Rough figures, taken from calculations and perturbed at random

A complex of substitutional nitrogen on the oxygen site and substitutional boron on the silicon site in zircon-type hafnium silicate was studied in approximate hybrid DFT (HSE06) (remark: B_Si–N_O(+4) has rearranged away from the named sites), where its binding energy of the complex (B_Si⁰ + N_O⁺⁴ ⇌ (B_Si–N_O)⁺⁴, positive if bound) equals 4.76 eV.

Within approximate hybrid DFT (HSE06), a complex of substitutional phosphorus on the nitrogen site and substitutional indium on the gallium site in wurtzite gallium nitride (P6₃mc) is found to have a binding energy of the complex (p-type limit, EF = Ev, positive if bound) of -0.28 eV.

Hf on In's site next to Mo on In's site in bixbyite In2O3 (Ia-3) was studied in approximate hybrid DFT (HSE06) (remark: Hf_In–Mo_In(+4) may not be converged), where its binding energy of the complex (Fermi level at the host's own trapped hole's level, positive if bound) equals -1.25 eV.

Al on Ge's site next to As on Ge's site in rutile GeO2 (P42/mnm) was studied in approximate hybrid DFT (HSE06), where its binding energy of the complex (neutral pair from neutral constituents, positive if bound) equals 3.82 eV.

Within approximate hybrid DFT (HSE06), a complex of the magnesium vacancy and substitutional gallium on the magnesium site in rock-salt magnesium oxide is found to have a binding energy of the complex (neutral pair from neutral constituents, positive if bound) of 6.39 eV.

Within approximate hybrid DFT (HSE06), a complex of the gallium vacancy and substitutional titanium on the gallium site in monoclinic gallium oxide (remark: v_Ga can rearrange into a lower defect) is found to have a binding energy of the complex (Ti_Ga⁺¹ + V_Ga⁻³ ⇌ (Ti_Ga–V_Ga)⁻², positive if bound) of 1.64 eV.

A complex of substitutional nitrogen on the oxygen site and substitutional carbon on the oxygen site in monoclinic zirconia was studied in approximate hybrid DFT (HSE06) (remark: C_O–N_O(+7) may not be converged; C_O(+6) may not be converged; a level of C_O–N_O may be missing), where its binding energy of the complex (C_O⁺⁶ + N_O⁺¹ ⇌ (C_O–N_O)⁺⁷, positive if bound) equals 0.4 eV.

N on S's site next to a vacancy of Mo in 2H-MoS2 (P63/mmc) was studied in approximate hybrid DFT (HSE06) (remark: N_S–v_Mo can rearrange into a lower defect), where its binding energy of the complex (neutral pair from neutral constituents, positive if bound) equals 0.85 eV.

A complex of substitutional tin on the hafnium site and substitutional aluminum on the hafnium site in m-hafnium oxide was studied in approximate hybrid DFT (HSE06), where its binding energy of the complex (neutral pair from neutral constituents, positive if bound) equals 0.45 eV.

Within approximate hybrid DFT (HSE06), a complex of a hydrogen interstitial and substitutional boron on the germanium site in zinc-blende Si₀.₅Ge₀.₅ (an ordered alloy) is found to have a binding energy of the complex (B_Ge⁻¹ + Hᵢ⁺¹ ⇌ (B_Ge–Hᵢ)⁰, positive if bound) of 0.47 eV.

Within approximate hybrid DFT (HSE06), a complex of substitutional sulfur on the arsenic site and substitutional sulfur on the arsenic site in zinc-blende gallium arsenide (F-43m) (remark: the host may rearrange around S_As–S_As(0)) is found to have a binding energy of the complex (neutral pair from neutral constituents, positive if bound) of -0.07 eV.

A complex of a lithium interstitial and substitutional carbon on the oxygen site in α-quartz silica was studied in approximate hybrid DFT (HSE06), where its binding energy of the complex (neutral pair from neutral constituents, positive if bound) equals 4.55 eV.

Within approximate hybrid DFT (HSE06), a complex of interstitial oxygen and substitutional hafnium on the yttrium site in C-type yttrium oxide is found to have a binding energy of the complex (Hf_Y⁰ + Oᵢ⁻² ⇌ (Hf_Y–Oᵢ)⁻², positive if bound) of 0.1 eV.

Within approximate hybrid DFT (HSE06), a complex of substitutional yttrium on the lanthanum site and substitutional strontium on the lanthanum site in hexagonal lanthanum oxide (P-3m1) (remark: the host may rearrange around Sr_La–Y_La(+1); the host may rearrange around Sr_La(+1)) is found to have a binding energy of the complex (Fermi level at the host's own trapped hole's level, positive if bound) of 0.06 eV.

A complex of a substitutional sulfur dopant and a substitutional germanium dopant in cubic diamond (carbon) was studied in approximate hybrid DFT (HSE06), where its binding energy of the complex (Ge_C⁰ + S_C⁻¹ ⇌ (Ge_C–S_C)⁻¹, positive if bound) equals 0.21 eV.

Within approximate hybrid DFT (HSE06), a complex of substitutional zirconium on the aluminum site and substitutional nitrogen on the oxygen site in sapphire (alumina) is found to have a binding energy of the complex (neutral pair from neutral constituents, positive if bound) of 4.29 eV.

A complex of substitutional silicon on the aluminum site and substitutional carbon on the nitrogen site in 2H-aluminum nitride was studied in approximate hybrid DFT (HSE06), where its binding energy of the complex (C_N⁺¹ + Si_Al⁺¹ ⇌ (C_N–Si_Al)⁺², positive if bound) equals -0.13 eV.

A complex of substitutional silicon on the boron site and substitutional magnesium on the boron site in hexagonal boron nitride was studied in approximate hybrid DFT (HSE06), where its binding energy of the complex (Mg_B⁰ + Si_B⁺¹ ⇌ (Mg_B–Si_B)⁺¹, positive if bound) equals 0.88 eV.

A complex of substitutional tin on the indium site and substitutional aluminum on the zinc site in InGaZnO₄ (IGZO) (P2/m) (an ordered alloy) was studied in approximate hybrid DFT (HSE06), where its binding energy of the complex (EF = Ev + Eg/2, positive if bound) equals -0.43 eV.

Within approximate hybrid DFT (HSE06), a complex of substitutional yttrium on the zirconium site and substitutional tantalum on the hafnium site in ordered Hf₀.₅Zr₀.₅O₂ (Pc) (an ordered alloy) is found to have a binding energy of the complex (Ta_Hf⁺¹ + Y_Zr⁻¹ ⇌ (Ta_Hf–Y_Zr)⁰, positive if bound) of 0.52 eV.

Within approximate hybrid DFT (HSE06), a complex of substitutional scandium on the silicon site and substitutional magnesium on the silicon site in 4H-silicon carbide is found to have a binding energy of the complex (Mg_Si⁻¹ + Sc_Si⁻¹ ⇌ (Mg_Si–Sc_Si)⁻², positive if bound) of -0.36 eV.

Within approximate hybrid DFT (HSE06), a complex of a substitutional carbon dopant and a substitutional arsenic dopant in c-silicon is found to have a binding energy of the complex (neutral pair from neutral constituents, positive if bound) of 0.35 eV.

A complex of substitutional phosphorus on the silicon site and substitutional carbon on the silicon site in β-silicon nitride was studied in approximate hybrid DFT (HSE06), where its binding energy of the complex (neutral pair from neutral constituents, positive if bound) equals 2.35 eV.

A complex of substitutional lanthanum on the zirconium site and substitutional lanthanum on the zirconium site in zircon-type ZrSiO₄ was studied in approximate hybrid DFT (HSE06), where its binding energy of the complex (p-type limit, EF = Ev, positive if bound) equals 0.27 eV.